Estimates for ideal, clean interfaces

Crystal  Method  Remark  Work of separation [J/m^2]
Os(0001) deposited on ZnGeP2(100)  ML-r2SCAN+rVV10  this method failed a lab check: work of separation  2.83
TiO(201) deposited on PrOI(001)  ML-r2SCAN+rVV10  this method failed a lab check: work of separation  0.56
PtIn2(110) deposited on TiTc(100)  ML-r2SCAN+rVV10  -  2.92
RuAl(110) deposited on NaCl(100)  ML-r2SCAN+rVV10  this method failed a lab check: work of separation  0.43
P63/mmc Pt2B(0001) on Pnma YCuS2(001)  ML-r2SCAN+rVV10  this method failed a lab check: work of separation  1.11
Pt(100) deposited on Co2MnAl(100)  ML-r2SCAN+rVV10  -  6.01
Ta2C(01-11) deposited on ScAl3(100)  ML-r2SCAN+rVV10  -  3.41
LaCu2(10-11) deposited on Al(111)  ML-r2SCAN+rVV10  -  2.25
ScVO4(101) deposited on NaScO2(10-14)  ML-r2SCAN+rVV10  -  1.09
TiGa3(001) deposited on cubic ZrO2(111)  ML-r2SCAN+rVV10  this method failed a lab check: work of separation  1.02
MnSb(10-10) deposited on Al(110)  ML-r2SCAN+rVV10  -  1.75
TmMg(100) deposited on SrH2(100)  ML-r2SCAN+rVV10  this method failed a lab check: work of separation  1.5
YVO4(100) deposited on TbAsO4(100)  ML-r2SCAN+rVV10  -  1.65
LaZn(110) deposited on V2AlC(0001)  ML-r2SCAN+rVV10  -  3.13
P4/mbm Hf3Si2(100) on P4/nmm ZrSiSe(001)  ML-r2SCAN+rVV10  -  1.78
Sn(100) deposited on Mg(10-10)  ML-r2SCAN+rVV10  -  1.29